Rough figures, taken from calculations and perturbed at random.

For the minimum segregation energy of the Ag impurity in Pt at T = 500 K, approximate r²SCAN yields about -0.38 eV.
For the highest transition-state energy among solute hops of vacancy-assisted diffusion of substitutional C on O sites in bixbyite Sc$_{2}$O$_{3}$ (net charge 0), approximate HSE06 yields 2.0 eV.
For a system consisting of Si substituting for Al neighboring an O vacancy in alpha-Al$_{2}$O$_{3}$ (No. 167) (remark: Si_Al–v_O can rearrange into a lower defect), the approximate r²SCAN lowest energy found at a separation of 3.86 Å relative to the nearest-neighbor pair (charge state +3) is about 0.12 eV.
For reference, the approximate r²SCAN bulk-to-interface segregation energy ΔE$_{seg}$ (Si$_{0.75}$Ge$_{0.25}$ bulk reference) for interfacial Br_i in Si$_{0.75}$Ge$_{0.25}$/Si(110) (0.6×10¹⁴ atoms/cm²) (remark: another sort of site lies lower; the alloy is an ordered stand-in) is -0.1 eV.
The value we adopt for the approximate r2SCAN+rVV10 with HSE06 band edges E$_{v}$(bottom layer) - E$_{v}$(top layer) of a vertical MoSe$_{2}$/PbFI heterostructure of monolayers (remark: this method failed a lab check: barrier for holes) is about -1.7 eV.
In the case of Sc substituting for Ga neighboring a Ga vacancy in hexagonal GaN (remark: Sc_Ga–v_Ga can rearrange into a lower defect), the (2-/3-) charge transition level above the VBM from approximate r²SCAN is about 1.5 eV.
For a system consisting of single-layer arsenene on a W(100) electrode (remark: the sheet didn't stay whole), the approximate r2SCAN+rVV10 energy per unit area to separate the interface into unrelaxed slabs is 5.6 J/m2.
The approximate HSE06 prediction for the partitioning energy (bulk Ge minus bulk Si) of interstitial Br at the Ge/Si(110) interface (1.59×10¹⁴ atoms/cm²) (remark: another sort of site lies lower) is about -0.2 eV.
Estimated E$_{v}$(bottom layer) - E$_{v}$(top layer) for MoSeS on HfS2 (remark: this method failed a lab check: barrier for holes) (approximate r2SCAN+rVV10 with HSE06 band edges): -0.3 eV.
